Surrogate-model predictions for real and hypothetical materials

Pd8SbSe2 (C2/m), neutral Se vacancy, Se-rich by ML-r2SCAN+rVV10 => formation energy 1.96 eV